{"formula": "CoNi₃Te₈", "sg": "C2/m, #12", "xc": "ML-r2SCAN+rVV10", "estimated E_gap [eV]": 0.00}